In0.4375Al0.5625As0.875P0.125/Ge on InP(001)
functional: ML-HSE06 with spin–orbit coupling
remark: this method failed a lab check
valence band discontinuity ΔE_v (positive if higher in In0.4375Al0.5625As0.875P0.125): -0.98 eV

Rb2MoO4 (space group Pnma)
functional: ML-r²SCAN+U
incompressibility: 25.4 GPa

PdSe2 monolayer in contact with NbSe2
functional: ML-r²SCAN+rVV10
work per unit area to rigidly separate the interface: 0.30 J/m^2

ordered Sn0.5Ge0.5F3 (space group Fm-3m)
functional: ML-r²SCAN
optical dielectric constant calculated with r2SCAN: 2.29

Sr3Ca3Mn2PdS9 (space group P21/c)
functional: ML-r²SCAN
electron band mass: 2.73 m0

Ni3Si/GaSb(100)
functional: ML-r²SCAN
interface energy per unit area: 1.13 J/m^2

Cu2Rb4N3 (space group P-6m2), v_Cu^{0}, μ_Cu at the Cu-rich limit
functional: ML-r²SCAN
E_f: 1.08 eV

Mg2ScTaO6 (space group R3)
functional: ML-DD-RSH-CAM with spin-orbit coupling
estimated energy band gap: 7.50 eV